Surrogate-model predictions for known or invented materials

We ran ML-DFT-HSE06 on ScMn3Nb3AlTe8O8 (P-4m2) and found that its predicted bandgap is 0.00 eV.
When Nb3Cr4MoSe16S4 (P4/m) is calculated with ML-DFT-HSE06, the predicted bandgap is 0.00 eV.
When Rb2CuVO4 (P-4) is calculated with ML-DFT-HSE06, the predicted bandgap is 3.59 eV.
We ran ML-DFT-HSE06 on GaICl2 (C2/m) and found that its predicted bandgap is 4.02 eV.